Machine-learning estimates, not calculations

At the surrogate r2SCAN+rVV10 level, Fm-3m LaH2(110) on I-42d CuInS2(110) (remark: this method failed a lab check: work of separation) shows a work of separation of 1.87 J/m².
According to surrogate r2SCAN+rVV10, Pnma Mg2SiO4(101) on I4/mmm Ba2ZnN2(001) has a work of separation of 1.73 J/m².